Within ML-HSE06, SrAl2HgF10 in P4/nmm is found to have a predicted E_gap of 5.5 eV. triclinic In3YLi2Na2Te4S4 in P-1 was studied in ML-HSE06, where its predicted E_gap equals 2.4 eV. hexagonal PrCsS2 in P63/mmc was studied in ML-HSE06 (remark: 4f levels left out), where its predicted E_gap equals 3.1 eV. monoclinic Pd7Ga3In2Zn3Sc3 in Pm was studied in ML-HSE06, where its predicted E_gap equals 0.0 eV. tetragonal Mn10Na3Si16 in I4/mmm was studied in ML-HSE06, where its predicted E_gap equals 0.0 eV. Within ML-HSE06, Ag3V(TaO4)2 in P-3m1 is found to have a predicted E_gap of 2.6 eV. Within ML-HSE06, CaPtC in P21/c is found to have a predicted E_gap of 0.0 eV. Within ML-HSE06, orthorhombic Cr8Sr4As2O21 in Pnma is found to have a predicted E_gap of 3.8 eV. Within ML-HSE06, monoclinic Zn3Ti4CaSr4O16 in Cm is found to have a predicted E_gap of 3.6 eV. cubic nickel aluminate (NiAl2O4) in Fd-3m was studied in ML-HSE06, where its predicted E_gap equals 4.7 eV. Within ML-HSE06, BaK2S4 in P21/m is found to have a predicted E_gap of 2.6 eV. Within ML-PBE0, orthorhombic BiBa2F7 in Immm is found to have a predicted E_gap of 7.1 eV.